Machine-learning estimates for real and hypothetical materials (not simulated directly)

compound; theory; remark; work of separation W_sep without relaxation [J m⁻²]
MnTa electrode on amorphous ZrO2; ML-r2SCAN; a learned potential made the glass; 3.52